ML-r2SCAN+rVV10 with HSE06 band edges gives Pm-3m ScPt<sub>3</sub>(100) on a P-3m1 Ho<sub>2</sub>O<sub>2</sub>Se(0001) substrate (remark: this method failed a lab check; 4f levels left out) an electron Schottky barrier of 1.81 eV.